ML-r2SCAN with HSE06 band edges predicts that a substitutional yttrium impurity at the lanthanum site (Y$_{La}$) in hexagonal AgLa$_3$SiS$_7$ (space group P6$_3$) (remark: further charges may be stable) has a donor level (+1/0) above E$_v$ of 0.2 eV.